Read every value below as a machine-learned estimate of what the stated method would give, not as a calculation or measurement. Some random noise has been added.

In this work, the neutral-pair binding energy (positive when the pair is more stable than its separate neutral parts) for the nearest-neighbour pair of the Cr interstitial and the C_i defect in GaP (F-43m) at the ML-predicted HSE06 level is 3.1 eV.
The ML-predicted HSE06 value of the interstitial detachment energy (cost of moving the added interstitial far from the cluster, all species neutral) for Mn at an interstitial site added to a dopant-vacancy complex of composition BeV in Ge is 3.22 eV.
If ML-predicted r2SCAN is used for Ge occupying one Si site at an interface site in the amorphous SiO1.22N0.52/Si(001) stack (remark: an idealized interface; a learned potential made the glass), the resulting interfacial dopant segregation energy is 0.06 eV.
When the Mn interstitial at the junction of Cu and Si(110) (remark: an idealized interface) is treated with ML-predicted r2SCAN, the interfacial segregation energy (energy at the preferred interface site, taking the semiconductor interior as zero) is -1.4 eV.
If you need the work of separation (relaxed, with the impurity staying on whichever surface gives the lower energy) for the Au(111)/rock salt-type NbN(001) boundary decorated with an amount of B equivalent to 0.12 ML (remark: not checked against measurements), ML-predicted r2SCAN gives about 1.1 J/m2.
For a system consisting of the Ru(0001)/LaAlO3(10-10) (rhombohedral perovskite structure) interface with 6.4 B atoms per square nanometre (remark: this method failed a lab check: a work of adhesion's change between two substrates), the ML-predicted r2SCAN+rVV10 work of separation (relaxed, with the impurity staying on whichever surface gives the lower energy) is 2.3 J/m2.
ML-predicted r2SCAN | Ti at an interstitial site sitting between the Ga (α-gallium) film and the Si(111) surface (remark: an idealized interface) | segregation energy (best interface site versus semiconductor bulk, negative values favour pile-up) | about -2.5 eV
The pair binding energy (neutral charge states, negative if unbound) that ML-predicted HSE06 assigns to a pair of adjacent defects in hexagonal La2O3 comprising H on the O sublattice and Pd at a site normally held by La is 1.0 eV.
ML-predicted r2SCAN puts the segregation energy (negative when the best interface site is more stable than a site inside the semiconductor) for the Ir2Si/SiGe(110) heterointerface hosting the Cu_i defect (remark: an idealized interface) at -1.7 eV.
If you need the dopant segregation energy for the Pd_i defect at the interface that Si(001) forms with amorphous ErLaO3 (remark: an idealized interface; a learned potential made the glass), ML-predicted r2SCAN gives 0.0 eV.
Turning to a single Ca atom replacing Si directly beside substitutional Zn on the Si site in Si (remark: all defects neutral), the ML-predicted HSE06 defect-defect binding energy amounts to 1.59 eV.
With the ML-predicted HSE06 functional, the neutral-state binding energy for HfO2 (Pca21) containing the Bi_Hf substitutional defect and one Cr atom in an interstitial position as nearest neighbours works out to 1.9 eV.
With ML-predicted r2SCAN, the interfacial segregation energy for the C_i defect at the buried interface of ScCo-covered SiGe(001) (remark: an idealized interface) is -2.8 eV.
Next is one B atom in an interstitial position at the interface of Si(001) with an overlayer of Y2C (remark: an idealized interface), where ML-predicted r2SCAN puts the segregation energy (minimum dopant energy over interface sites minus its energy within the semiconductor) at -4.2 eV.
Based on ML-predicted r2SCAN, the interface segregation energy (lowest-energy interface site minus semiconductor bulk site) for substitutional P on the Si site at the interface that Si(001) forms with Bi (remark: an idealized interface) is estimated at about -0.7 eV.
ML-predicted HSE06 predicts the binding energy of the added interstitial for a single vanadium interstitial held at a vacancy with four Sn on neighbouring lattice sites in Ge (remark: all defects neutral) to be 1.78 eV.
Density functional theory with ML-predicted HSE06 puts the pair binding energy for Si at a site normally held by Be and C substituting for Be in adjacent positions in the BeO lattice (remark: all defects neutral) at about -0.07 eV.
